Surrogate-model predictions

1. rock-salt MgO, Li on Mg's site next to Sr on Mg's site: ML-estimated HSE06 (remark: shallow levels aren't counted) +2/+1 ionization level above the VBM 0.01 eV
2. ferroelectric orthorhombic HfO2, single B atom replacing Hf as a nearest neighbour of a single Na atom replacing Hf: estimated HSE06 binding energy (positive if they attract) (Fermi level at the host's own trapped hole's level) 0.64 eV
3. germanium, Te on Ge's site next to a vacancy of Ge: ML-HSE06 (remark: shallow levels aren't counted) E(-1/-2) − E_VBM 0.43 eV
4. 2H-WSe2 (P63/mmc), vacancy on the Se site beside As at a Se site: ML-predicted HSE06 binding energy of the neutral pair 0.28 eV
5. wurtzite ZnO (P63mc), K substituting for Zn paired with O replacing a Zn atom: estimated HSE06 (remark: shallow levels aren't counted) transition level above valence band (0/-1) 1.66 eV
6. CdTe (F-43m), Br migration by the interstitial mechanism, zinc-blende, charge -1: ML-estimated r2SCAN energy barrier for diffusion (excluding formation) 0.9 eV
7. α-quartz SiO2, substitutional Br on the O sublattice paired with interstitial N: estimated HSE06 charge-conserving binding energy for Br_O(+1) + N_i(+1) → Br_O–N_i(+2) -1.17 eV
8. theta-Al2O3 (C2/m), C at a site normally held by Al paired with substitutional Re on the Al site at nearest-neighbour distance: ML-HSE06 (remark: shallow levels aren't counted) -2/-3 ionization level above the VBM 6.3 eV
9. wurtzite AlN, diffusing Pd interstitials carrying total charge +2: ML-predicted r2SCAN migration barrier 1.57 eV
10. 3C-SiC (F-43m), interstitial cobalt beside boron substituting for silicon: ML-predicted HSE06 (remark: shallow levels aren't counted) distance of the +1/0 level below the conduction band 0.71 eV
11. zinc-blende InP (F-43m), one F atom in place of a host P atom and one N atom in place of a host P atom side by side: ML-estimated HSE06 pair binding energy (F_P(0) + N_P(0) → F_P–N_P(0)) 0.4 eV
12. cubic GaAs, Y on the Ga sublattice paired with Cl substituting for As at nearest-neighbour distance: estimated HSE06 (remark: shallow levels aren't counted) +2/+1 thermodynamic level (from VBM) 0.92 eV
13. hexagonal La2O3, Ga on La's site next to interstitial N: estimated HSE06 (remark: shallow levels aren't counted) transition level for -1/-3 relative to the VBM 4.48 eV
14. bixbyite In2O3, C on In's site next to Y on In's site: surrogate HSE06 binding energy evaluated at mid-gap 0.42 eV
15. beta-Si3N4 (P63/m), Ga on Si's site next to Ge on Si's site: ML-HSE06 (remark: shallow levels aren't counted) ε(0/-1) above the valence band maximum 0.56 eV
16. h-BN (P63/mmc), In at a B site paired with an extra, interstitial Be atom: ML-estimated HSE06 energy lowering upon pairing, In_B(-1) + Be_i(0) → In_B–Be_i(-1) 2.33 eV